Surrogate-model predictions

Rh(111)/VC(110) (rock salt structure) interface by estimated r2SCAN+rVV10 (remark: this method has passed no lab check, and failed one on pairs that react) → work of separation 5.05 J/m²
SnS2(0001) on a Ca2Pt3O8(0001) substrate by estimated r2SCAN+rVV10 → work of separation 0.56 J/m²
In(110) on a Ni(111) substrate by estimated r2SCAN+rVV10 → work of separation 2.57 J/m²
LaMg2(110) on a Zr2InN(0001) substrate by estimated r2SCAN+rVV10 → work of separation 2.38 J/m²
HoHg(110) on an Ir2Si(010) substrate by estimated r2SCAN+rVV10 → work of separation 3.43 J/m²
Ag(110) on a Ti(10-11) substrate by estimated r2SCAN+rVV10 → work of separation 3.06 J/m²
NaCl(100) on a monoclinic Al2O3(100) substrate by estimated r2SCAN+rVV10 → work of separation 0.3 J/m²
TiAl(101) on OsB2(110) (ruthenium diboride structure) by estimated r2SCAN+rVV10 (remark: this method has passed no lab check, and failed one on pairs that react) → work of separation 4.27 J/m²